# Estimates from a network trained on simulations for real and hypothetical materials (not simulated directly)

[ML-r²SCAN+U shifted to the HSE06 gap] RbNiInF6 [Imma, no. 74]: absorption threshold for vertical transitions at α = 10 μm⁻¹ = 7.20 eV